Estimates for ideal, clean interfaces

ML-estimated r2SCAN+rVV10 run on Nb(110) bonded to ζ-Fe2N-type W2C(111) (remark: this method has passed no lab check, and failed one on pairs that react) finished: work of separation W_sep = 4.32 J m-2
ML-estimated r2SCAN+rVV10 run on P63/mmc AgCoO2(0001) on R-3m RbLuO2(0001) finished: work of separation W_sep = 0.67 J m-2
ML-estimated r2SCAN+rVV10 run on Tm(10-11) on ZrB2(0001) finished: work of separation W_sep = 4.55 J m-2
ML-estimated r2SCAN+rVV10 run on NbC(100) on t-HfO2(001) (remark: this method failed a lab check: work of separation) finished: work of separation W_sep = 1.57 J m-2
ML-estimated r2SCAN+rVV10 run on TiSb2(101) on Cr3C2(001) finished: work of separation W_sep = 3.18 J m-2
ML-estimated r2SCAN+rVV10 run on ScB2(10-11) on NiSi(001) finished: work of separation W_sep = 2.89 J m-2
ML-estimated r2SCAN+rVV10 run on Li(111) on K2PtS2(001) (remark: this method failed a lab check: work of separation) finished: work of separation W_sep = 0.64 J m-2
ML-estimated r2SCAN+rVV10 run on A15 W(110) on Cu2SnTe3(010) finished: work of separation W_sep = 2.54 J m-2
ML-estimated r2SCAN+rVV10 run on BaSnO3(110) on SiO2(100) (P4_12_12) finished: work of separation W_sep = 2.85 J m-2
ML-estimated r2SCAN+rVV10 run on Cr(110) on LaMg2(100) finished: work of separation W_sep = 2.51 J m-2
ML-estimated r2SCAN+rVV10 run on CuAu(001) on monoclinic Ga2O3(100) (remark: this method failed a lab check: work of separation) finished: work of separation W_sep = 1.45 J m-2
ML-estimated r2SCAN+rVV10 run on YH2(111) on CrBr3(0001) (remark: this method failed a lab check: work of separation) finished: work of separation W_sep = 0.61 J m-2
ML-estimated r2SCAN+rVV10 run on Pt(111) bonded to TiO2(100) (rutile type) (remark: this method failed a lab check: a work of adhesion's change between two substrates) finished: work of separation W_sep = 0.7 J m-2
ML-estimated r2SCAN+rVV10 run on Fe(111) on LaS(100) finished: work of separation W_sep = 1.36 J m-2
ML-estimated r2SCAN+rVV10 run on MoB(001) on Ta3Al2C(100) finished: work of separation W_sep = 4.41 J m-2
ML-estimated r2SCAN+rVV10 run on Ru(10-10) on Y2C(0001) finished: work of separation W_sep = 3.83 J m-2
ML-estimated r2SCAN+rVV10 run on Hf5Si3(0001) on K2O(111) (remark: this method failed a lab check: work of separation) finished: work of separation W_sep = 2.17 J m-2
ML-estimated r2SCAN+rVV10 run on Cmcm YGe3(010) on Fm-3m Al(111) finished: work of separation W_sep = 1.91 J m-2
ML-estimated r2SCAN+rVV10 run on SmRh(110) on SiGe(110) (remark: this method failed a lab check: work of separation) finished: work of separation W_sep = 2.58 J m-2
ML-estimated r2SCAN+rVV10 run on LiTa3O8(110) on Ca2SiO4(010) finished: work of separation W_sep = 0.96 J m-2
ML-estimated r2SCAN+rVV10 run on P-4m2 AlInAs2(001) [zincblende (100)] on P42/nmc ZrO2(001) finished: work of separation W_sep = 0.55 J m-2
ML-estimated r2SCAN+rVV10 run on PtSn2(110) on CaMg2N2(0001) (remark: this method failed a lab check: work of separation) finished: work of separation W_sep = 0.87 J m-2
ML-estimated r2SCAN+rVV10 run on C2/m TiO(20-1) on Fd-3m LiGa(100) finished: work of separation W_sep = 1.53 J m-2
ML-estimated r2SCAN+rVV10 run on WN(10-10) on Cu3Sn(021) finished: work of separation W_sep = 1.1 J m-2